Surrogate-model predictions

{"formula": "Cu3Au(111)/C-terminated Ti3AlC(111)", "xc": "ML-estimated r2SCAN+rVV10", "remark": "this method has passed no lab check, and failed one on pairs that react", "interfacial work of separation [J/m2]": 3}
{"formula": "cubic MgS(100) with a bcc Cr(100) overlayer", "xc": "ML-estimated r2SCAN+rVV10", "remark": "this method failed a lab check: work of separation", "interfacial work of separation [J/m2]": 1.1}
{"formula": "inverse perovskite Ti3InN(100) with a TaN(11-20) (P-6m2) overlayer", "xc": "ML-estimated r2SCAN+rVV10", "interfacial work of separation [J/m2]": 3.8}
{"formula": "Au(001)/MoO2(−101)", "xc": "ML-estimated r2SCAN+rVV10", "remark": "this method has passed no lab check, and failed one on pairs that react", "interfacial work of separation [J/m2]": 0.6}
{"formula": "orthorhombic Fe3Al2Si4(001) with a hexagonal NiAs(10-11) overlayer", "xc": "ML-estimated r2SCAN+rVV10", "interfacial work of separation [J/m2]": 3.5}
{"formula": "Cmcm ZrTe5(010) on I4/mmm TaNi2(110)", "xc": "ML-estimated r2SCAN+rVV10", "interfacial work of separation [J/m2]": 1.6}
{"formula": "P3121 IrGe4(10-11) on P-4m2 InGaAs2(100) [zincblende (110)]", "xc": "ML-estimated r2SCAN+rVV10", "remark": "this method failed a lab check: work of separation", "interfacial work of separation [J/m2]": 1}
{"formula": "face-centered cubic Pb(111) with a B2 TbZn(110) overlayer", "xc": "ML-estimated r2SCAN+rVV10", "interfacial work of separation [J/m2]": 1.5}
{"formula": "Fm-3m Al(100) on Cmcm HfSi2(001)", "xc": "ML-estimated r2SCAN+rVV10", "interfacial work of separation [J/m2]": 2.3}
{"formula": "trigonal TiS2(0001) with a tetragonal Pt2Si(101) overlayer", "xc": "ML-estimated r2SCAN+rVV10", "remark": "this method failed a lab check: work of separation", "interfacial work of separation [J/m2]": 1.1}
{"formula": "P63/mmc Os(10-10) on I4/m Ti5Se4(110)", "xc": "ML-estimated r2SCAN+rVV10", "interfacial work of separation [J/m2]": 2.5}
{"formula": "orthorhombic CaBr2(110) with a body-centered cubic Mo(110) overlayer", "xc": "ML-estimated r2SCAN+rVV10", "remark": "this method failed a lab check: work of separation", "interfacial work of separation [J/m2]": 0.6}